Estimated by a model fitted to DFT

## CuAu(101)/Si(110) interface
estimated r2SCAN+rVV10 results
remark: this method failed a lab check: work of separation
work of interfacial separation: 2.5 J m-2

## TlI(010)/GeSe(100) interface
estimated r2SCAN+rVV10 results
work of interfacial separation: 0.39 J m-2